Rough figures, taken from calculations and perturbed at random.

Q: What is the approximate r2SCAN meta-GGA dopant energy at the interface relative to that in bulk In0.5Ga0.5P for substitutional Sc on the Al, Ga or In site at the In0.5Al0.5P/In0.5Ga0.5P(001) heterointerface (1.55 x 10^14 cm^-2)? A: about -0.04 eV.
Within approximate r2SCAN meta-GGA, the vacancy formation energy (VFE) for V_Ag-mediated Al_Ag diffusion in Ag comes to 1.17 eV.
Within the approximate r2SCAN meta-GGA approximation, the diffusion activation energy Q for V_Co-mediated Ti_Co diffusion in hcp Co takes the value 2.6 eV.
If approximate HSE06 hybrid DFT is used for lanthanum on the zirconium site next to tungsten on the hafnium site in ZrHfO4 (Pc, alloy with ordered site occupancy), the resulting (3-/2-) defect level below the bottom of the conduction band is 0.4 eV.
Checked the approximate r2SCAN+rVV10 work of separation for a Nb5Se4(100)/Sb2S3(100) junction (remark: this method failed a lab check: work of separation) and got 0.33 J/m^2.
The electron Schottky barrier shift ΔφBn obtained with approximate r2SCAN (VASP, relaxed) for P substituting for Si in plane 4 (site 1, 4 Si neighbors) at the a-Ti0.33Si0.67/Si interface, sample 3 is about -0.9 eV.
